Estimates, from a fitted model

For each compound: ML-estimated linear thermal expansion coefficient [10⁻⁶/K]; ML-estimated incompressibility [GPa]; ML-estimated highest phonon frequency [cm-1]
Ga2NiSe4: 11.9 39 309
Pt3IrO8: 4.6 250 739
Cs3K(WO4)2: 30.8 25 923
Ca2HfGe4CO14: 4.2 100 1160
Nb0.8Ti0.2N0.98: 7.3 300 598
V2CuPdO7: 6.2 57 950
Na0.98Mg0.8Co0.2O2: 16.1 100 608
LaCl4 (I41/amd): 23.2 33 276
AlS: 12.0 32 478
B0.2004Al0.8016Mn0.003HO2: 10.5 80 2992
YV2Sb (Fm-3m): 10.8 100 257
GaGe2HO6: 6.3 79 1811
Gd0.05Tb0.95: 10.7 41 131
Fe2N0.658C0.0524B0.2096: 15.6 200 878
Sr3Sc2(HfO4)3 (Ia-3d): 7.6 150 785
Ir0.33Rh0.67 (Fm-3m): 7.7 300 228
GaBSe3: 11.2 39 810
Dy6Pt2O13: 8.6 170 690
K3PtBr7: 44.3 13 237
K6Na2PtO6: 25.3 44 560
GaNbRh2 (Fm-3m): 9.8 220 214
NdIr13: 5.9 300 226
Na2Ca3As3: 18.8 42 244
CaCu3Ti3.4Fe0.6O12: 9.5 210 764